ML-r²SCAN predicts that orthorhombic YPdAl has an imaginary part of the interband dielectric function at 1.5 eV of 25.6.
ML-r2SCAN+rVV10 shifted to the HSE06 gap gives Fr2MgBr4 (space group I4/mmm) a RI (long-wavelength limit) of 1.77.
ML-r²SCAN predicts that Sr2PdPt3Al4 (space group P-4m2) has an absorption cross section per unit volume of a small sphere in water from 700 to 1350 nm of 4.32 μm²/μm³.
ML-r²SCAN gives RhGe2O(AsO4)3 (space group P321) a T_D derived from the average phonon frequency of 828 K.
ML-r²SCAN gives NbTlPd6N (space group P4/mmm) an imaginary part of the interband dielectric function at 1.25 eV of 37.5.
ML-r2SCAN+rVV10 shifted to the HSE06 gap predicts that C7H5CdN3O2 (space group P2_1/c) has a birefringence Δn at long wavelengths of 0.37.
ML-r2SCAN+rVV10 shifted to the HSE06 gap gives K2CeNd10Ag4Se16S4 (space group P2_1) a birefringence value (Δn) at λ = 589 nm of 0.195.
ML-r2SCAN+rVV10 gives C4H8Cl2CuTi2O4 (space group C2/c) an n-type DOS effective mass of 14.2 mₑ.
ML-r2SCAN+U gives MgInVO4 (space group C2/m) a logarithmic derivative of the magnetic moment with respect to volume of 0.17.
ML-r2SCAN shifted to the HSE06 gap+SOC predicts that La2H6BiN9OS (space group P-1) has an estimated energy difference ΔE (absorption onset minus band gap) of 0.100 eV.
ML-r²SCAN predicts that Ti4Si2N7 (space group P-3m1) has a solar absorptance of an opaque sample of 64.2 %.
ML-r²SCAN predicts that ScLaNi5P2 (space group P4/mmm) has a transverse sound velocity of 2.88 km s⁻¹.
ML-r2SCAN+rVV10 predicts that ZrNiW2N6 (space group P-3) has a total magnetic moment per atom of 0.001 μ_B/atom.
ML-r2SCAN shifted to the HSE06 gap gives Li6U3Cu2NiO15 (space group Pnma) a RI (long-wavelength limit) of 2.06.
ML-r²SCAN predicts that V4Cr57Ni7Ir5 (space group Pmm2) has a crystal density of 8.08 g/cc.
ML-r2SCAN+rVV10 gives Fe(110) on a Si-terminated Ti3SiC2(0001) (312 MAX structure) substrate an equilibrium interface separation d_eq of 1.86 Å.